Neither calculated nor measured, every value below is a machine-learned model's estimate of what the named method would find. Some random noise has been added.

The ML-r2SCAN prediction for the interfacial work of separation of Ta(110) bonded to HfO2(101) (tetragonal zirconia type) with a sheet density of 4.5e14 H atoms per cm² in between (remark: not checked against measurements) is 1.5 J m⁻².
We consider Ta(110) in contact with HfO2(110) (polar orthorhombic hafnia type) across an interface containing O impurities at 5.5e14 cm⁻² (remark: this method failed a lab check: a work of adhesion's change between two substrates), for which the ML-r2SCAN+rVV10 impurity-modified work of separation is 1.58 J m⁻².
System: B-terminated aluminium diboride-structured ZrB2(0001) covered first with F at a coverage of 0.57 ML and then with La(111) (remark: this method has passed no lab check, and failed one on pairs that react); functional: ML-r2SCAN+rVV10; relaxed separation work (lower of the values for leaving the impurity on the film or on the substrate): 4.3 J m⁻².
For Al3Sc(111) on anti-CdI2-structured Ta2C(01-11) with a sheet density of 6.3e14 F atoms per cm² where the two meet (remark: this method has passed no lab check, and failed one on pairs that react), the relaxed work of separation (impurity left on the energetically preferred surface) expected from ML-r2SCAN+rVV10 is 1.18 J m⁻².
Next is the W(110)/CrB-structured NbB(010) interface with 3.6e14 atoms/cm² of C (remark: not checked against measurements), where ML-r2SCAN puts the relaxed separation work at 3.72 J m⁻².
According to ML-r2SCAN+rVV10, the relaxed film-substrate work of separation for Bi(0001) bonded to SiO2(110) (rutile type) with 8.7 Si atoms per square nanometre in between (remark: this method failed a lab check: a work of adhesion's change between two substrates) equals about 0.8 J m⁻².
We report the ML-r2SCAN+rVV10 film-substrate work of separation (including relaxation, with the impurity remaining on the surface where it is more stable) for the Cu(001)/aluminium diboride-structured MgB2(10-11) junction incorporating F impurities at 2.5e14 cm⁻² (remark: this method has passed no lab check, and failed one on pairs that react) as 1.7 J m⁻².
ML-r2SCAN relaxed interfacial work of separation for TiAl(101) in contact with fluorite-structured CaF2(111) across an interface containing an amount of O equivalent to 0.43 ML (remark: not checked against measurements): about 0.5 J m⁻².
Note that the ML-r2SCAN+rVV10 relaxed adhesion energy (work per area to split the interface, minimized over which surface keeps the impurity) for a film of CuAu(101) on calcium hexaboride-structured YB6(111) with 3.5e14 atoms/cm² of Cl at the interface (remark: this method has passed no lab check, and failed one on pairs that react) is 0.5 J m⁻².
Here the work of separation (relaxed separated slabs minus the joined interface, per unit area, with the impurity on its preferred side) for Cr(110) bonded to anti-CdI2-structured Ta2C(0001) with 3.3e14 atoms/cm² of H in between (remark: not checked against measurements) is given by ML-r2SCAN as 4.9 J m⁻².
This section concerns Ti(0001) in contact with rock salt-structured HfC(001) across an interface containing C impurities at 2.8e14 cm⁻² (remark: not checked against measurements), whose work of separation in ML-r2SCAN is 3.2 J m⁻².
